Values estimated by a neural network for materials that may not exist (not first-principles results):

Compound	Functional	Unrelaxed work of adhesion [J m⁻²]
1L antimonene supported on Mo (110)	ML-r2SCAN+rVV10	1.81
monolayer arsenene on ZrTe2	ML-r2SCAN+rVV10	0.24
1L α-In<sub>2</sub>Se<sub>3</sub> (octahedral In down) supported on NbN (100)	ML-r2SCAN+rVV10	1.88
1L WSe<sub>2</sub> supported on VSe<sub>2</sub>	ML-r2SCAN+rVV10	0.31
monolayer MoTe2 on HfTe2	ML-r2SCAN+rVV10	0.27
1L GaSe supported on Sn (101)	ML-r2SCAN+rVV10	0.28
monolayer ZrSe2 on NbS2	ML-r2SCAN+rVV10	0.27
1L PtSe<sub>2</sub> supported on Ru (0001)	ML-r2SCAN+rVV10	1.86
1L MoSe<sub>2</sub> supported on RuO<sub>2</sub> (110)	ML-r2SCAN+rVV10	0.42
1L SnSe<sub>2</sub> supported on ZrC (100)	ML-r2SCAN+rVV10	0.89
monolayer MoSi2N4 on VS2	ML-r2SCAN+rVV10	0.32
1L WSe<sub>2</sub> supported on Fe (110)	ML-r2SCAN+rVV10	1.19